Approximate values from a learned model for real and hypothetical materials:

We ran ML-r2SCAN meta-GGA on WNi3 (No. 4) and found that its mean acoustic wave velocity is 3.17 km s⁻¹.